Estimated by a model fitted to DFT

Formula & Method & Remark & Work of separation W$_{sep}$ [J m⁻²] \\
\hline
L12 NbIr$_{3}$(111) with a bcc V(111) overlayer & estimated r2SCAN+rVV10 & - & 5.2 \\
Cmcm ScSi(010) on I4/mcm CoSn2(110) & estimated r2SCAN+rVV10 & - & 1.92 \\
TaN(10$\bar{1}$1) [P$\bar{6}$2m] with a cubic LaRh$_{2}$(110) overlayer & estimated r2SCAN+rVV10 & - & 3.12 \\
half-Heusler ThNiSn(110) with an anti-Ruddlesden-Popper Ca$_{4}$P$_{2}$O(001) overlayer & estimated r2SCAN+rVV10 & - & 1.35 \\
cubic Laves phase PrPt$_{2}$(111) with a monoclinic MoO$_{2}$(100) overlayer & estimated r2SCAN+rVV10 & - & 2.67 \\
1T-PtTe$_{2}$(0001) with a D0a TaNi$_{3}$(001) overlayer & estimated r2SCAN+rVV10 & - & 1.93 \\
monoclinic Ni$_{5}$Ge$_{3}$(110) with an orthorhombic NiGe(001) overlayer & estimated r2SCAN+rVV10 & - & 3.15 \\
orthorhombic AuSn$_{4}$(010) with a cubic ScAl$_{3}$(100) overlayer & estimated r2SCAN+rVV10 & - & 1.8 \\
monoclinic YTaO$_{4}$(001) with a hexagonal Ta$_{2}$GaC(0001) overlayer & estimated r2SCAN+rVV10 & this method failed a lab check: work of separation & 2.22 \\
hexagonal Mo$_{2}$GaC(10$\bar{1}$2) with a bcc Na(110) overlayer & estimated r2SCAN+rVV10 & - & 1.38 \\
Pm-3m PrCd(110) on I-42d CuInS2(110) & estimated r2SCAN+rVV10 & this method failed a lab check: work of separation & 2 \\
I4/mmm OsAl2(110) on P-3m1 CaMg2Sb2(0001) & estimated r2SCAN+rVV10 & - & 1.71 \\